# Approximate values from a learned model for known or invented materials (not first-principles results)

AsRh2SiSr [P-4m2, no. 115] / ML-r2SCAN / σ_abs/V for a small spherical nanoparticle in water at λ = 400–700 nm: 23 μm²/μm³